Compound  Symmetry  Method  Result
Mn2BeF6  No. 15  ML-r²SCAN+U and HSE06  electronic dielectric constant 2.11
CsBF4  Pnma  ML-HSE06  electronic dielectric constant 1.87
Na2GeO3  No. 36  ML-r2SCAN  electronic dielectric permittivity ε_el (r2SCAN meta-GGA) 2.60
Fr9MnSb2Pt3O16  No. 139  ML-r²SCAN and HSE06  electronic dielectric constant 3.73
Ca2PoO  P42nm  ML-r2SCAN  electronic dielectric permittivity ε_el (r2SCAN meta-GGA) 5.85
Co2La2O3Se2  No. 139  ML-HSE06  electronic dielectric constant 5.96
Ga2BeSiAs4  No. 121  ML-HSE06  electronic dielectric constant 10.0
CsPrSiSe4  P21  ML-HSE06  electronic dielectric constant 4.72
KLaF4  Pnma  ML-HSE06  electronic dielectric constant 2.27
BaGd2O4  Pnma  ML-r2SCAN  electronic dielectric constant 4.16
Al10Zn4MgO20  No. 160  ML-r²SCANh  electronic dielectric constant 3.08
Na2SeBr6  No. 225  ML-HSE06  electronic dielectric constant 4.53
ScLiS2  No. 160  ML-r²SCANh  electronic dielectric constant 5.72
Li3UN3  I4mm  ML-HSE06  electronic dielectric constant 6.33
Pb2AlLa3O8  No. 2  ML-r2SCAN  electronic dielectric constant 4.54
Zn4Ca3Sr3Br4O8  No. 139  ML-r²SCAN+rVV10 and HSE06  electronic dielectric constant 3.58
Sr2Ba2ClF7  No. 36  ML-HSE06  electronic dielectric constant 2.26
Gd3RbO5  No. 11  ML-r2SCAN  electronic dielectric constant 3.70
MnNi5Li2O8  No. 131  ML-r²SCAN+U and HSE06  electronic dielectric constant 5.23
CaSc2O4  Cmcm  ML-r2SCAN  electronic dielectric permittivity ε_el (r2SCAN meta-GGA) 4.17
CdRbP  No. 194  ML-r²SCAN and r²SCAN+rVV10  electronic dielectric constant 7.97
Sn3Li4O8  No. 166  ML-HSE06  electronic dielectric constant 3.25
Ti2TeO6  No. 12  ML-r²SCANh  electronic dielectric constant 6.06
C5H4FeN2O5  No. 4  ML-r²SCAN+rVV10 and HSE06  electronic dielectric constant 3.05
SnCuHo3S7  No. 173  ML-r2SCAN  electronic dielectric constant 7.11
RaTe  No. 160  ML-r²SCAN and r²SCAN+rVV10  electronic dielectric constant 5.29
CuAlTeSe  Cc  ML-r2SCAN  electronic dielectric constant 7.88
CoS4N6  No. 58  ML-HSE06  electronic dielectric constant 4.07
Zn28Mg7Na2S36  No. 36  ML-r2SCAN  electronic dielectric constant 4.90
Pr2MgHfO6  P21/c  ML-r2SCAN  electronic dielectric constant 4.26
Y6Sr2CaO12  No. 174  ML-HSE06  electronic dielectric constant 3.69
In3Gd5Li2O20  No. 15  ML-r²SCAN and PBEsol  electronic dielectric constant 4.58